Predictions of a model fitted to DFT for materials that may not exist (not simulated directly)

formula; space group; method; result
tetragonal Hf5In4Al; P4/mmm; ML-DFT-r2SCAN; unscreened plasma frequency 4.76 eV
rhombohedral Hf3Bi; R-3c; ML-r²SCAN, from the Fermi surface; average plasma frequency 2.93 eV
orthorhombic TiIrGe; Pnma; ML-DFT-r2SCAN; unscreened plasma frequency 2.56 eV
Ce2Si4Bi3O14; Cmcm; ML-DFT-r2SCAN; unscreened plasma frequency 0.86 eV
rhombohedral Ti2Al5In5Fe8; R3; ML-DFT-r2SCAN; unscreened plasma frequency 1.77 eV
tetragonal CaMnNiAs2; I-4m2; ML-DFT-r2SCAN; unscreened plasma frequency 3.08 eV
tetragonal YFe2S6; P-42m; ML-DFT-r2SCAN; unscreened plasma frequency 1.53 eV
cubic TaNb2Mo; F-43m; ML-DFT-r2SCAN; unscreened plasma frequency 8.33 eV
tetragonal Sc3Rh2Zn; P4/mmm; ML-DFT-r2SCAN; unscreened plasma frequency 4.31 eV
triclinic Sc13Co2; P-1; ML-DFT-r2SCAN; unscreened plasma frequency 1.32 eV
ZrNi6Si4; P-6m2; ML-DFT-r2SCAN; unscreened plasma frequency 3.12 eV
trigonal PdCrSe3; P-3; ML-r²SCAN+rVV10; unscreened plasma frequency 2.20 eV
Zn2Ga8Sn; Cmmm; ML-DFT-r2SCAN; unscreened plasma frequency 7.89 eV
cubic Zr9Ag6SnAu9; P213; ML-DFT-r2SCAN; unscreened plasma frequency 1.89 eV
orthorhombic ZrVRu; Imma; ML-DFT-r2SCAN; unscreened plasma frequency 4.01 eV
NiZnAl4; P-6m2; ML-DFT-r2SCAN; unscreened plasma frequency 6.02 eV
hexagonal Mg2TaZn2Ag4; P63mc; ML-DFT-r2SCAN; unscreened plasma frequency 4.02 eV
CrAg2Au; I4/mmm; ML-DFT-r2SCAN; unscreened plasma frequency 4.87 eV
trigonal Nb2Cr4C3; P-3m1; ML-DFT-r2SCAN; unscreened plasma frequency 2.29 eV
tetragonal VFe6Sn; P4/mmm; ML-DFT-r2SCAN; unscreened plasma frequency 4.06 eV
orthorhombic Sr2ScS4; Pbam; ML-r²SCAN+rVV10; unscreened plasma frequency 1.67 eV
Sc3Hf4VTe8; R-3m; ML-DFT-r2SCAN; unscreened plasma frequency 2.83 eV
Mg8Pd2Cu; Immm; ML-DFT-r2SCAN; unscreened plasma frequency 6.01 eV
tetragonal Th2Zn5Cr3; P-4m2; ML-DFT-r2SCAN; unscreened plasma frequency 2.30 eV
monoclinic Bi16Ni7VO48; C2/m; ML-r²SCAN+U; unscreened plasma frequency 0.92 eV
Fe6Rh2Pt; P-3m1; ML-DFT-r2SCAN; unscreened plasma frequency 5.12 eV
tetragonal VCo6Si2; P422; ML-DFT-r2SCAN; unscreened plasma frequency 1.94 eV
tetragonal Na10Mn6F; I-42m; ML-DFT-r2SCAN; unscreened plasma frequency 2.35 eV
Al5SnSi2; I4/mcm; ML-DFT-r2SCAN; unscreened plasma frequency 6.69 eV
tetragonal Sc2AuIn; P4/mmm; ML-DFT-r2SCAN; unscreened plasma frequency 4.27 eV
orthorhombic La2Ir2In; Immm; ML-DFT-r2SCAN; unscreened plasma frequency 3.47 eV
monoclinic Ba2Te3IrO12; C2/m; ML-DFT-r2SCAN; unscreened plasma frequency 1.08 eV